These calculated values have been blurred a little, so none is exact

| Crystal | Symmetry | System | Theory | Result |
|---|---|---|---|---|
| tin(IV) oxide | P4_2/mnm | Br_i migration, rutile, q=+1 | approximate HSE06 | ΔEm ([0 0 1] direction) 0.52 eV |
| o-hafnium(IV) oxide | Pca2_1 | Mg–C defect pair (Mg_Hf–C_O) | approximate HSE06 | binding energy Eb for (C_O-Mg_Hf)^1- from C_O^1+ + Mg_Hf^2- (positive if bound) 0.92 eV |